Compound & Symmetry & Theory & Result \\
\hline
Bi3P & Pmm2 & ML-r2SCAN+rVV10 & Fermi-level density of states 0.08 per eV per atom \\
VZrO4 & P1 & ML-r2SCAN+U & magnetization 0.18 T \\
RbZr4Cl11 & R-3c & ML-DFT-HSE06 & estimated smallest direct band-gap energy E$_{g}$,dir 1.4 eV \\
CdS$_{2}$O$_{6}$Br$_{2}$ & No. 147 & ML-r2SCAN+rVV10 shifted to the HSE06 gap & ideal solar cell efficiency for a 0.5 μm thick absorber with direct absorption only 0 % \\